Machine-learning estimates for known or invented materials

RuCa₃BaO₇ [P6₃/mmc, hexagonal] | ML-r2SCAN+U | maximum integrated spin magnetization within an atomic sphere 1.22 Bohr magnetons
IrBiYO₆ [P-31c, trigonal] | ML-DFT-r2SCAN | maximum integrated spin magnetization within an atomic sphere 1.09 Bohr magnetons
VMgRbBr₆ [C2, monoclinic] | ML-r2SCAN+U+rVV10 | maximum integrated spin magnetization within an atomic sphere 1.87 Bohr magnetons
Cr3O12Al [P4/mmm] | ML-DFT-r2SCAN | maximum integrated spin magnetization within an atomic sphere 0.68 Bohr magnetons